Machine-learning estimates, not calculations

Compound	Space group	Case	Method	Remark	Result
baddeleyite (ZrO2)	-	nitrogen–oxygen defect pair (N_O–O_Zr)	ML-estimated HSE	shallow levels aren't counted	charge-state transition level (+1/-1) referenced to the VBM 2.41 eV
monoclinic HfO2	P21/c, No. 14	iodine–vacancy defect pair (I_O–V_Hf)	ML-HSE	shallow levels aren't counted	charge-state transition level (+5/+3) referenced to the VBM 0.57 eV
A-La2O3	-	antimony–vacancy defect pair (Sb_La–V_La)	ML-HSE	shallow levels aren't counted	charge-state transition level (+1/-1) referenced to the VBM 1.32 eV
zinc blende SiC	-	boron–beryllium defect pair (B_Si–Be_Si)	estimated HSE	shallow levels aren't counted	charge-state transition level (-2/-3) referenced to the VBM 2.05 eV
ordered Hf0.5Zr0.5O2	Pc, No. 7	iron–lanthanum defect pair (Fe_Zr–La_Hf), an ordered alloy	ML-estimated HSE	shallow levels aren't counted	charge-state transition level (-4/-5) referenced to the VBM 5.55 eV
wurtzite AlN	P63mc	Te on N's site next to a vacancy of Al	ML-predicted HSE	shallow levels aren't counted	charge-state transition level (0/-2) referenced to the VBM 3.04 eV
alpha-Al2O3	-	nitrogen–lithium defect pair (N_O–Li_i)	ML-predicted HSE	shallow levels aren't counted	charge-state transition level (0/-2) referenced to the VBM 8.06 eV
molybdenite (MoS2)	P63/mmc, No. 194	scandium–iron defect pair (Sc_Mo–Fe_i)	ML-estimated HSE	shallow levels aren't counted	charge-state transition level (+1/0) referenced to the VBM 0.09 eV